These calculated values have been blurred a little, so none is exact.

Applied to the pseudobrookite-structured Ta₃N₅(011)/Ni(111) interface, approximate r²SCAN+rVV10 with HSE06 band edges gives the Schottky barrier height for electrons as about -0.15 eV.
For Fd-3m LaNi2(111) on P63/mmc Ti(0001), approximate r²SCAN+rVV10 gives the W_sep as about 3.02 J/m2.
Question: For the (Fᵢ + N_C) complex in 4H-silicon carbide, what is the (0/2+) level relative to the valence band maximum in approximate HSE06 hybrid DFT? Answer: 0.55 eV.
When a CdSe(11-20) (P6₃mc)/Ba₄Sb₂O(101) (I4/mmm) junction is treated with approximate r²SCAN+rVV10, the W_sep is about 0.5 J/m2.
[approximate PBE0] The (3-/2-) level relative to the valence band maximum for the (V_Si + V_O) complex in hafnium silicate (#141) (remark: v_O–v_Si can rearrange into a lower defect) is 6.96 eV.
The approximate HSE06 hybrid DFT number for the migration barrier for 3D percolation of Ti migration by the vacancy mechanism in GaAs (F-43m, zinc-blende, on Ga's site, paired with a vacancy of Ga, charge -2) is 1.57 eV.
In the approximate r2SCAN meta-GGA description of the (V_Zn + N_Se) complex in zinc-blende ZnSe (remark: N_Se–v_Zn can rearrange into a lower defect), the E_rel (lowest found at r = 4.7 Å, q = -3, zero at the nearest pair) is -0.97 eV.
For the vanadium interstitial adjacent to a substitutional gold impurity in c-silicon, the (1-/0) level's depth below the conduction band minimum at the approximate HSE06 hybrid DFT level of theory is about 0.47 eV.
When B in Al at 600 K is treated with approximate r2SCAN meta-GGA, the solute segregation energy at the strongest trapping site is about -0.9 eV.
Approximate HSE06 hybrid DFT migration barrier height along [0 0 1] for diffusion of interstitial gold in β-silicon nitride (1+ charge state): about 0.74 eV.
In the approximate HSE06 hybrid DFT description of O migration by the interstitial mechanism in InP (F-43m, zinc-blende, charge 0), the migration barrier for 3D percolation is about 2.19 eV.
In the case of a Hg₀.₅₆₂₅Zn₀.₄₃₇₅S₀.₆₈₇₅Te₀.₃₁₂₅/Hg₀.₃₇₅Zn₀.₁₂₅Cd₀.₅S₀.₅Se₀.₅ heterostructure (substrate: InP(001)), the electron barrier from Hg₀.₅₆₂₅Zn₀.₄₃₇₅S₀.₆₈₇₅Te₀.₃₁₂₅ into Hg₀.₃₇₅Zn₀.₁₂₅Cd₀.₅S₀.₅Se₀.₅ from approximate HSE06 + spin-orbit coupling is -0.10 eV.
Based on approximate HSE06 hybrid DFT, the pair binding energy for neutral pair from neutral constituents (> 0 is attractive) for the (P_C + Al_C) complex in diamond (carbon) is estimated at about 3.36 eV.
For C on N's site next to C on Si's site in β-Si3N4 (P63/m), approximate HSE06 hybrid DFT gives the metastable (3-/2-) level's depth below the conduction band minimum as 1.61 eV.
We consider the (V_O + Ga_Zn) complex in wurtzite zinc oxide (#186), for which the approximate HSE06 hybrid DFT pair binding energy for neutral pair from neutral constituents (> 0 is attractive) is about -0.5 eV.
What does approximate HSE06 hybrid DFT give for the (1+/2+) level's depth below the conduction band minimum of the (Cuᵢ + Sn_Si) complex in alpha-quartz silica (#154)? 5.80 eV.
For a system consisting of an InSe(0001) (R3m)/Ar(111) (Fm-3m) junction, the approximate r²SCAN+rVV10 W_sep is 0.73 J/m2.
